However they are worded, all statements below give machine-learned estimates of the named method's results, not calculations or measurements. Some random noise has been added.

The relaxed work of separation (impurity left on the energetically preferred surface) obtained with surrogate r2SCAN+rVV10 for rhodium(001)/quartz-type silica(0001) with 11.7 atoms/nm² of O between film and substrate (remark: this method failed a lab check: a work of adhesion's change between two substrates) is 0.4 J/m^2.
At the surrogate r2SCAN+rVV10 level, the work of separation (relaxed separated slabs minus the joined interface, per unit area, with the impurity on its preferred side) for indium(101) on nickel monosilicide (011) with 1.2e15 atoms/cm² of Cr between them (remark: this method has passed no lab check, and failed one on pairs that react) is 2.56 J/m^2.
Based on surrogate r2SCAN+rVV10, the work of separation (relaxed separated slabs minus the joined interface, per unit area, with the impurity on its preferred side) for silver(001) on dimolybdenum nitride (001) with Cl impurities at 1.2e15 cm⁻² where the two meet (remark: this method has passed no lab check, and failed one on pairs that react) is estimated at 2.0 J/m^2.
The relaxed work of adhesion obtained with surrogate r2SCAN+rVV10 for bismuth(0001) on nickel disilicide (110) with F at a coverage of 0.86 ML where the two meet (remark: this method has passed no lab check, and failed one on pairs that react) is 0.31 J/m^2.
If you need the work of separation after relaxation for the interface between copper(001) and pentatungsten trisilicide (101) containing O at a coverage of 0.75 ML (remark: this method has passed no lab check, and failed one on pairs that react), surrogate r2SCAN+rVV10 gives about 1.4 J/m^2.
Applied to titanium nitride (001) on TaN-ended ditantalum nitride (11-21) with Ti at 1/4 monolayer coverage between them (remark: not checked against measurements), surrogate DFT-r2SCAN gives the relaxed interfacial work of separation as about 1.85 J/m^2.
The surrogate r2SCAN+rVV10 data give the relaxed adhesion energy (work per area to split the interface, minimized over which surface keeps the impurity) for a layer of ruthenium(0001) on a substrate of molybdenum dioxide (010) with 2.5 Al atoms per square nanometre sandwiched between them (remark: this method has passed no lab check, and failed one on pairs that react) as 3.2 J/m^2.
Property: interfacial work of separation; system: niobium(110) on Ta-ended tungsten carbide-type tantalum nitride (0001) with Cl at a coverage of 1/2 ML between them (remark: not checked against measurements); surrogate DFT-r2SCAN value: about 0.3 J/m^2.
Next is copper(111) on corundum-type alumina(0001) with 3.8e14 atoms/cm² of H where the two meet (remark: this method failed a lab check: a work of adhesion's change between two substrates), where surrogate r2SCAN+rVV10 puts the relaxed work of separation (cost per unit area of detaching the film, with the impurity on the more favourable face) at 0.9 J/m^2.
Q: What is the surrogate DFT-r2SCAN relaxed separation work (lower of the values for leaving the impurity on the film or on the substrate) for indium(101) on B-ended vanadium diboride (0001) with an amount of P equivalent to 0.86 ML between them (remark: not checked against measurements)? A: 0.6 J/m^2.
Entry for an overlayer of ruthenium(0001) on niobium carbide (001) with B at an areal density of 7.8 nm^-2 at the buried interface (remark: this method has passed no lab check, and failed one on pairs that react): surrogate r2SCAN+rVV10 relaxed interfacial work of separation = 4.27 J/m^2.
As for silver(111) deposited over Mn at 0.83 monolayer coverage on PtCoO2(01-12) (remark: not checked against measurements), the relaxed separation energy per unit area with surrogate DFT-r2SCAN comes out at about 2.2 J/m^2.
In the case of the osmium(0001)/palladium silicide (11-21) stack with O at an areal density of 3.8 nm^-2 between the layers (remark: not checked against measurements), the separation energy per unit area (after relaxation, impurity kept on the side that minimizes the energy) from surrogate DFT-r2SCAN is 2.3 J/m^2.
In the surrogate DFT-r2SCAN description of an interface holding Cl at 7.3 atoms per nm² between magnesium(0001) and niobium carbide (001) (remark: not checked against measurements), the film-substrate work of separation (including relaxation, with the impurity remaining on the surface where it is more stable) is 0.3 J/m^2.
